# Estimates from a network trained on simulations (not calculations)

rock-salt KF(100)/cubic PbSe(110) heterojunction | ML-r²SCAN+rVV10 with HSE06 band edges | valence offset (film less substrate) -4.37 eV
tetragonal MgH2(100)/tetragonal SrWO4(112) heterojunction | ML-r²SCAN+rVV10 with HSE06 band edges | valence offset (film less substrate) 1.69 eV
P42/mnm SnO2(100) on Fd-3m Ge(100) | ML-r²SCAN+rVV10 with HSE06 band edges | valence offset (film less substrate) -3.33 eV
I-42m Cu2WS4(001) on P-1 HfZrO4(001) [baddeleyite (001)] | ML-r²SCAN+rVV10 with HSE06 band edges | valence offset (film less substrate) 1.38 eV